bismuth in nickel at 650 K
functional: ML-DFT-r2SCAN
ΔG$_{seg}$ (bulk → GB): -1.15 eV

Cs2RbY2MgF11 (P-1)
functional: ML-DFT-r2SCAN
average electron effective mass: 0.55 m_0

(Si$_{0.7}$Zr$_{0.3}$)O$_2$ glass
functional: ML-DFT-r2SCAN
remark: a learned potential made the glass
total dielectric constant (electronic + ionic): 6.78

MgTlO(BO3) (Pnma)
functional: ML-DFT-r2SCAN
bulk modulus: 125 GPa